Estimated by a model fitted to DFT

## Fm-3m GdSb(100) on Fm-3m LaS(100)
surrogate r2SCAN+rVV10 results
W_sep: 1.23 J m-2

## hexagonal Ru (101̄1) with a MgCu2-type YNi₂ (110) overlayer
surrogate r2SCAN+rVV10 results
W_sep: 4.62 J m-2

## Pm-3m YAg(110) on Pm-3m LaAlO3(110)
surrogate r2SCAN+rVV10 results
remark: this method failed a lab check: work of separation
W_sep: 2.24 J m-2

## cubic ZrRh₃ (110) with a tetragonal TiAl₃ (112) overlayer
surrogate r2SCAN+rVV10 results
W_sep: 4.7 J m-2

## RuAl (110) on rutile-type OsO₂ (101)
surrogate r2SCAN+rVV10 results
remark: this method has passed no lab check, and failed one on pairs that react
W_sep: 3.21 J m-2

## Pm-3m AuZn(100) on I-42d AgAlS2(110)
surrogate r2SCAN+rVV10 results
remark: this method failed a lab check: work of separation
W_sep: 1.15 J m-2

## C49 ZrSi₂ (001) with an orthorhombic Ni₂Si (001) overlayer
surrogate r2SCAN+rVV10 results
W_sep: 3.76 J m-2

## cubic CdSe (110) with a tetragonal AgInSe₂ (101) overlayer
surrogate r2SCAN+rVV10 results
W_sep: 0.38 J m-2